These calculated values have been blurred a little, so none is exact

ordered Hf0.5Zr0.5O2 [Pc], tungsten–nitrogen complex (W_Hf–N_O), an ordered alloy | approximate HSE06 hybrid DFT (remark: N_O–W_Hf(+5) may not be converged; a level of N_O–W_Hf may be missing) | transition level above valence band (+5/+3) 1.17 eV
diamond (carbon), carbon–magnesium complex (C_i–Mg_C) | approximate HSE06 hybrid DFT (remark: Mg_C–C_i(+2) has rearranged away from the named sites; Mg_C–C_i(+1) has rearranged away from the named sites) | transition level above valence band (+2/+1) 2.13 eV
zinc-blende gallium monophosphide, sulfur–sulfur complex (S_P–S_P) | approximate HSE06 hybrid DFT (remark: the host may rearrange around S_P–S_P(0)) | transition level above valence band (+2/0) 1.52 eV
4H-carborundum [P6_3mc], titanium–chlorine complex (Ti_Si–Cl_C) | approximate HSE06 hybrid DFT | transition level above valence band (+1/0) 2.23 eV
c-elemental silicon, gallium–boron complex (Ga_Si–B_Si) | approximate HSE06 hybrid DFT | transition level above valence band (-1/-2) 0.51 eV
zinc-blende InP [F-43m], S on P's site next to a vacancy of In | approximate HSE06 hybrid DFT (remark: S_P–v_In can rearrange into a lower defect) | transition level above valence band (0/-1) -0.21 eV
rutile SnO2 [P42/mnm], N on O's site next to Zn on Sn's site | approximate HSE06 hybrid DFT | transition level above valence band (+2/0) 1.93 eV
monoclinic hafnium(IV) oxide [P2_1/c], strontium–lutetium complex (Sr_Hf–Lu_Hf) | approximate HSE06 hybrid DFT (remark: the host may rearrange around Lu_Hf–Sr_Hf(+2); the host may rearrange around Lu_Hf–Sr_Hf(0)) | transition level above valence band (+2/0) -0.01 eV
α-beryllium monoxide, vacancy–lithium complex (Vac_Be–Li_Be) | approximate HSE06 hybrid DFT (remark: Li_Be–v_Be can rearrange into a lower defect) | transition level above valence band (-1/-2) 2.63 eV
β-gallium sesquioxide, tin–lithium complex (Sn_Ga–Li_Ga) | approximate HSE06 hybrid DFT | transition level above valence band (+1/0) 0.94 eV
tetragonal germanium(IV) oxide, vacancy–vacancy complex (Vac_O–Vac_Ge) | approximate HSE06 hybrid DFT (remark: v_Ge–v_O(+2) can rearrange into a lower defect; the host may rearrange around v_Ge–v_O(+2); a lower state of v_Ge–v_O(+2) may be missing; the host may rearrange around v_Ge–v_O(+1); v_Ge–v_O can rearrange into a lower defect) | transition level above valence band (+2/+1) 0.52 eV
wurtzite gallium mononitride, tin–germanium complex (Sn_Ga–Ge_Ga) | approximate HSE06 hybrid DFT (remark: at or just beyond a band edge in HSE06) | transition level above valence band (+2/0) 2.98 eV
monoclinic ZrO2 [P21/c], Al on Zr's site next to Mg on Zr's site | approximate HSE06 hybrid DFT (remark: the host may rearrange around Al_Zr–Mg_Zr(0); the host may rearrange around Al_Zr–Mg_Zr(-1)) | transition level above valence band (0/-1) 1.26 eV
α-Al2O3 [R-3c], Y on Al's site next to a vacancy of Al | approximate HSE06 hybrid DFT (remark: Y_Al–v_Al can rearrange into a lower defect) | transition level above valence band (-1/-3) 2.05 eV
zinc-blende AlAs [F-43m], Te on As's site next to a vacancy of Al | approximate HSE06 hybrid DFT | transition level above valence band (+1/0) 0.08 eV
cubic yttrium sesquioxide [Ia-3], oxygen–fluorine complex (O_i–F_O) | approximate HSE06 hybrid DFT (remark: the host may rearrange around F_O–O_i(+1); F_O–O_i(-1) has rearranged away from the named sites) | transition level above valence band (+1/-1) 1.36 eV
indium gallium zinc oxide (InGaZnO4) [P2/m], nitrogen–nitrogen complex (N_O–N_O), an ordered alloy | approximate HSE06 hybrid DFT | transition level above valence band (+2/+1) 2.24 eV
hexagonal La2O3 [P-3m1], F on O's site next to a vacancy of O | approximate HSE06 hybrid DFT | transition level above valence band (+1/-1) 5.26 eV
zinc-blende gallium(III) antimonide [F-43m], hydrogen–vacancy complex (H_i–Vac_Ga) | approximate HSE06 hybrid DFT | transition level above valence band (-1/-2) -0.26 eV
alpha-quartz SiO2 [P3221], C on O's site next to Zr on Si's site | approximate HSE06 hybrid DFT (remark: C_O–Zr_Si(+2) may not be converged; the host may rearrange around C_O–Zr_Si(+1)) | transition level above valence band (+2/+1) 2.28 eV